Machine-learning estimates for known or invented materials (not calculations)

ML-r2SCAN run on rhodium boride Rh5B6 (Immm, orthorhombic) finished: 450 nm reflectance = 45.8 %
ML-r2SCAN+rVV10 run on Ba2LaPo3 (C2/m, monoclinic) finished: 450 nm reflectance = 27.1 %
ML-r2SCAN run on Al7CoSi8Ni8 (P-62m, hexagonal) finished: 450 nm reflectance = 48.6 %
ML-r2SCAN run on intermetallic Zr6ZnIn (P4/mmm, tetragonal) finished: 450 nm reflectance = 54.4 %
ML-r2SCAN run on intermetallic CaMg2Ru3 (P63/mmc, hexagonal) finished: 450 nm reflectance = 57.6 %
ML-r2SCAN+rVV10 run on Sc8Ge3SbTe4 (R-3m, rhombohedral) finished: 450 nm reflectance = 39.2 %
ML-r2SCAN+rVV10 run on Ba6YSn3Sb8Pd9 (R-3m, rhombohedral) finished: 450 nm reflectance = 39.5 %
ML-r2SCAN run on yttrium manganese nickel boride YMnNiB2 (I4/mmm, tetragonal) finished: 450 nm reflectance = 45.3 %
ML-r2SCAN run on intermetallic MgYCo (Amm2, orthorhombic) finished: 450 nm reflectance = 55.7 %
ML-r2SCAN run on intermetallic Ca5ZnIn3Au (P-3, trigonal) finished: 450 nm reflectance = 53.3 %
ML-r2SCAN run on Ni3Pt2 (P4mm) finished: 450 nm reflectance = 65.8 %
ML-r2SCAN run on LaFe8Ge3 (R3m) finished: 450 nm reflectance = 51.9 %
ML-r2SCAN run on intermetallic Hf3Ga2Cu9 (Immm, orthorhombic) finished: 450 nm reflectance = 48.3 %
ML-r2SCAN run on niobium nickel boride Nb3Ni7B2 (P63/mmc, hexagonal) finished: 450 nm reflectance = 57.4 %
ML-r2SCAN run on calcium indium germanide Ca4In3Ge4 (C2/m, monoclinic) finished: 450 nm reflectance = 54.8 %
ML-r2SCAN run on intermetallic Ga3Mn3Rh2Zn (P-62m, hexagonal) finished: 450 nm reflectance = 50.5 %
ML-r2SCAN run on calcium osmium nitride Ca3OsN3 (Cmcm, orthorhombic) finished: 450 nm reflectance = 28.3 %
ML-r2SCAN run on W2Pb (Fd-3m) finished: 450 nm reflectance = 55.3 %
ML-r2SCAN run on ONbMg2Sb4 (R-3m, rhombohedral) finished: 450 nm reflectance = 50.1 %
ML-r2SCAN run on SiCuAg14 (P4/mmm, tetragonal) finished: 450 nm reflectance = 67.3 %
ML-r2SCAN+rVV10 run on intermetallic Sr2Rh3Bi4 (I4/mmm, tetragonal) finished: 450 nm reflectance = 42.1 %
ML-r2SCAN run on intermetallic YAu2Ga (Cmcm, orthorhombic) finished: 450 nm reflectance = 53.5 %
ML-r2SCAN run on Cr2PdPtCu2Ga2 (P-4m2, tetragonal) finished: 450 nm reflectance = 45.3 %
ML-r2SCAN run on rhodium zinc phosphide Rh6ZnP4 (P-6m2, hexagonal) finished: 450 nm reflectance = 48.0 %
ML-r2SCAN run on Mg7Mn6V8Cr5Sb14 (I4/mmm) finished: 450 nm reflectance = 45.5 %
ML-r2SCAN run on intermetallic Ag2Ni5Ga (Pbam, orthorhombic) finished: 450 nm reflectance = 54.7 %
ML-r2SCAN run on Ba3ZrFe (Pm-3m) finished: 450 nm reflectance = 52.7 %
ML-r2SCAN run on intermetallic Hf4Mn2Al7Pd4 (Pm, monoclinic) finished: 450 nm reflectance = 50.1 %
ML-r2SCAN run on strontium terbium rhenium oxide Sr2TbReO6 (Fm-3m, cubic) finished: 450 nm reflectance = 13.0 %
ML-r2SCAN run on ScBiZnGa (F-43m) finished: 450 nm reflectance = 63.5 %
ML-r2SCAN run on intermetallic Ti8Co (I4/mmm, tetragonal) finished: 450 nm reflectance = 51.3 %
ML-r2SCAN run on Rh2SbGe (P4/mmm, tetragonal) finished: 450 nm reflectance = 51.7 %